# Machine-learning estimates for materials that may not exist (not simulated directly)

ML-hybrid DFT (HSE06) gives Mg2Si2GeSb4S14 in R-3m an estimated VBM–CBM gap of 1.45 eV.